Estimated by a model fitted to DFT

Formula & Space group & Case & Theory & Result \\
\hline
monoclinic HfO2 & - & nearest-neighbour pair of the Ni interstitial and one W atom in place of a host Hf atom & ML-HSE06 & binding energy (positive if they attract) (between neutral defects) 0.48 eV \\
α-Al2O3 & - & single Na interstitial in the first coordination shell of the Be_Al substitutional defect & ML-estimated HSE06 & pair binding energy for a Fermi level at the valence band's top -0.14 eV \\
wurtzite GaN & - & Cu_Ga substitutional defect in the first coordination shell of Zn on the Ga sublattice & ML-estimated HSE06 & binding energy in the neutral charge state 0.43 eV \\
alpha-quartz SiO2 & P3221 & Si atom at an interstitial site beside substitutional Sb on the Si sublattice & ML-HSE06 & charge-neutral pair binding energy 3.03 eV \\
4H-SiC & - & single La atom replacing Si and one O atom in place of a host C atom on neighbouring sites & ML-HSE06 & pair binding energy at total charge -1 2.15 eV \\
silicon & - & 1NN complex of Pd substituting for Si with the Pd-on-Si substitution & surrogate HSE06 & binding energy, neutral complex from neutral partners 1.27 eV \\